{"compound": "BaAu2SnSe3S", "space_group": "P1", "system": "at 300 K", "method": "ML-r2SCAN+rVV10", "lattice thermal conductivity (kL) [W/(m·K)]": 0.81}
{"compound": "SnZnSe2 (tin zinc selenide)", "space_group": "Pmn21, orthorhombic", "system": "for T = 300 K", "method": "ML-r2SCAN+rVV10", "lattice thermal conductivity (kL) [W/(m·K)]": 2.45}
{"compound": "Ba2Si", "space_group": "Fm-3m", "system": "at 300 K", "method": "ML-r²SCAN", "lattice thermal conductivity (kL) [W/(m·K)]": 3.7}
{"compound": "MgFeF4 (magnesium iron fluoride)", "space_group": "I41md, tetragonal", "system": "for T = 300 K", "method": "ML-r2SCAN+U", "lattice thermal conductivity (kL) [W/(m·K)]": 9.0}
{"compound": "CaTaMoO6 (calcium tantalum molybdenum oxide)", "space_group": "Cm, monoclinic", "system": "for T = 300 K", "method": "ML-r2SCAN+U", "lattice thermal conductivity (kL) [W/(m·K)]": 3.7}
{"compound": "LaGa3Sc4O12 (lanthanum gallium scandium oxide)", "space_group": "Im-3, cubic", "system": "for T = 300 K", "method": "ML-r²SCAN", "lattice thermal conductivity (kL) [W/(m·K)]": 6.6}
{"compound": "Li4P2S6", "space_group": "P-3m1, trigonal", "system": "for T = 300 K", "method": "ML-r²SCAN", "lattice thermal conductivity (kL) [W/(m·K)]": 1.81}
{"compound": "La2PoBr4", "space_group": "R-3m", "system": "at 300 K", "method": "ML-r²SCAN", "lattice thermal conductivity (kL) [W/(m·K)]": 1.35}
{"compound": "Lu2Hf2O7 (lutetium hafnium oxide)", "space_group": "P1, triclinic", "system": "for T = 300 K", "method": "ML-r²SCAN", "lattice thermal conductivity (kL) [W/(m·K)]": 3.07}
{"compound": "ScTaO4", "space_group": "C2/c", "system": "at 300 K", "method": "ML-r²SCAN", "lattice thermal conductivity (kL) [W/(m·K)]": 5.6}
{"compound": "BeZnOSe", "space_group": "Cmcm", "system": "at 300 K", "method": "ML-r²SCAN", "lattice thermal conductivity (kL) [W/(m·K)]": 7.0}
{"compound": "Sr2BiSc3O8 (strontium bismuth scandium oxide)", "space_group": "R3m, rhombohedral", "system": "for T = 300 K", "method": "ML-r²SCAN", "lattice thermal conductivity (kL) [W/(m·K)]": 3.7}
{"compound": "SrRh2(PoO3)4", "space_group": "P2/m", "system": "at 300 K", "method": "ML-r²SCAN", "lattice thermal conductivity (kL) [W/(m·K)]": 3.36}
{"compound": "KCa12Si4O18(SeO4)2F", "space_group": "R-3m, rhombohedral", "system": "for T = 300 K", "method": "ML-r²SCAN", "lattice thermal conductivity (kL) [W/(m·K)]": 2.12}
{"compound": "Li4Mg2SbHS7", "space_group": "C2/m, monoclinic", "system": "for T = 300 K", "method": "ML-r2SCAN+rVV10", "lattice thermal conductivity (kL) [W/(m·K)]": 2.31}
{"compound": "Nd6AlH3S3O21", "space_group": "R3, rhombohedral", "system": "for T = 300 K", "method": "ML-r²SCAN", "lattice thermal conductivity (kL) [W/(m·K)]": 1.56}
{"compound": "Rb2Nb6MgCl18 (rubidium niobium magnesium chloride)", "space_group": "Pnma, orthorhombic", "system": "for T = 300 K", "method": "ML-r2SCAN+U", "lattice thermal conductivity (kL) [W/(m·K)]": 0.71}
{"compound": "HgLa4O7 (mercury lanthanum oxide)", "space_group": "Cmcm, orthorhombic", "system": "for T = 300 K", "method": "ML-r2SCAN+U", "lattice thermal conductivity (kL) [W/(m·K)]": 3.45}
{"compound": "Y2BiIrO8 (yttrium bismuth iridium oxide)", "space_group": "P-1, triclinic", "system": "for T = 300 K", "method": "ML-r²SCAN", "lattice thermal conductivity (kL) [W/(m·K)]": 8.5}
{"compound": "SrV4Sb2Pd2O16", "space_group": "C2/m, monoclinic", "system": "for T = 300 K", "method": "ML-r2SCAN+rVV10", "lattice thermal conductivity (kL) [W/(m·K)]": 2.47}
{"compound": "NaMgVO4", "space_group": "Cmcm", "system": "at 300 K", "method": "ML-r²SCAN", "lattice thermal conductivity (kL) [W/(m·K)]": 3.51}
{"compound": "InGaO3 (indium gallium oxide)", "space_group": "Pmc21, orthorhombic", "system": "for T = 300 K", "method": "ML-r²SCAN", "lattice thermal conductivity (kL) [W/(m·K)]": 5.2}
{"compound": "Y2Te3 (yttrium telluride)", "space_group": "Immm, orthorhombic", "system": "for T = 300 K", "method": "ML-r2SCAN+rVV10", "lattice thermal conductivity (kL) [W/(m·K)]": 4.3}
{"compound": "ordered AgAlTe0.5S1.5", "space_group": "C2, monoclinic", "system": "for T = 300 K", "method": "ML-r2SCAN+rVV10", "lattice thermal conductivity (kL) [W/(m·K)]": 0.80}
{"compound": "SrUO4", "space_group": "Pbcm", "system": "at 300 K", "method": "ML-r²SCAN", "lattice thermal conductivity (kL) [W/(m·K)]": 2.19}
{"compound": "CaSb2O6", "space_group": "P-31m", "system": "at 300 K", "method": "ML-r²SCAN", "lattice thermal conductivity (kL) [W/(m·K)]": 13.1}
{"compound": "KCuS (potassium copper sulfide)", "space_group": "I4/mmm, tetragonal", "system": "for T = 300 K", "method": "ML-r²SCAN", "lattice thermal conductivity (kL) [W/(m·K)]": 2.01}
{"compound": "Y6OsO12 (yttrium osmium oxide)", "space_group": "R-3, rhombohedral", "system": "for T = 300 K", "method": "ML-r²SCAN", "lattice thermal conductivity (kL) [W/(m·K)]": 4.0}
{"compound": "KSr3Gd(PO4)3F", "space_group": "C2221, orthorhombic", "system": "for T = 300 K", "method": "ML-r²SCAN", "lattice thermal conductivity (kL) [W/(m·K)]": 1.24}
{"compound": "ordered Cs0.25Rb0.75SbC2O6", "space_group": "P3, trigonal", "system": "for T = 300 K", "method": "ML-r²SCAN", "lattice thermal conductivity (kL) [W/(m·K)]": 0.62}
{"compound": "RaFe(PO4)F2", "space_group": "P21/c, monoclinic", "system": "for T = 300 K", "method": "ML-r2SCAN+U", "lattice thermal conductivity (kL) [W/(m·K)]": 1.55}
{"compound": "Er2O2(CN2)", "space_group": "P-3m1, trigonal", "system": "for T = 300 K", "method": "ML-r²SCAN", "lattice thermal conductivity (kL) [W/(m·K)]": 9.2}